# Properties predicted by machine learning for possibly hypothetical materials

We ran ML-r2SCAN on B2Mg2Ru5Sn (P4/mbm, No. 127) and found that its ε″ (interband, 3 eV) is 12.9. We ran ML-r2SCAN on IrPdTi2 (P4/mmm, No. 123) and found that its ε″ (interband, 3 eV) is 17.7. When Co5LaP2 (Immm, No. 71) is calculated with ML-r2SCAN, the ε″ (interband, 3 eV) is 11.7. We ran ML-r2SCAN on Ag10Ga12La3Mg2Pd36 (I4/m, No. 87) and found that its ε″ (interband, 3 eV) is 10.8. We ran ML-r2SCAN on Ho6Ni10Pa2Pb3Si4 (Cmmm, No. 65) and found that its ε″ (interband, 3 eV) is 13.4. We ran ML-r2SCAN on As3Ca7N2 (Cmmm, No. 65) and found that its ε″ (interband, 3 eV) is 4.83. We ran ML-r2SCAN on Mg3Sn5 (P4/mmm) and found that its ε″ (interband, 3 eV) is 8.1. We ran ML-r2SCAN on Al20Co2La3ScTe6 (Pmmm, No. 47) and found that its ε″ (interband, 3 eV) is 19.1. When Ga2Pd7Y (P1, No. 1) is calculated with ML-r2SCAN, the ε″ (interband, 3 eV) is 12.5. We ran ML-r2SCAN on Ir2Y2Zn (Immm, No. 71) and found that its ε″ (interband, 3 eV) is 13.9. When Al28Fe12Ni6Ir15 (R-3m) is calculated with ML-r2SCAN, the ε″ (interband, 3 eV) is 11.6. When Ca5Au5Zn2 (C2/m) is calculated with ML-r2SCAN, the ε″ (interband, 3 eV) is 4.89. We ran ML-r2SCAN on Al4ScTi2Zr (P2/m, No. 10) and found that its ε″ (interband, 3 eV) is 14.0. When BaGaInPt2 (P4/nmm, No. 129) is calculated with ML-r2SCAN, the ε″ (interband, 3 eV) is 7.8. We ran ML-r2SCAN on Bi3CdSc6Se2 (C2/m, No. 12) and found that its ε″ (interband, 3 eV) is 11.6. When P2ScSn (R-3m, No. 166) is calculated with ML-r2SCAN, the ε″ (interband, 3 eV) is 17.3. When CaGeNNi (R3, No. 146) is calculated with ML-r2SCAN, the ε″ (interband, 3 eV) is 8.0. We ran ML-r2SCAN on TiTm2 (Cmcm, No. 63) and found that its ε″ (interband, 3 eV) is 12.6. We ran ML-r²SCAN+rVV10 on Hg2SeTe (R3m, No. 160) and found that its ε″ (interband, 3 eV) is 8.1. When Ni3Sn2Zn2 (R-3m, No. 166) is calculated with ML-r2SCAN, the ε″ (interband, 3 eV) is 11.7. We ran ML-r2SCAN on InSn3 (I4/mmm, No. 139) and found that its ε″ (interband, 3 eV) is 6.76. We ran ML-r2SCAN on CTeZr2 (R3m, No. 160) and found that its ε″ (interband, 3 eV) is 11.8. When As2CuNiSr (I-4m2, No. 119) is calculated with ML-r2SCAN, the ε″ (interband, 3 eV) is 6.83. We ran ML-r2SCAN on AlHfRh (Pnma, No. 62) and found that its ε″ (interband, 3 eV) is 14.6.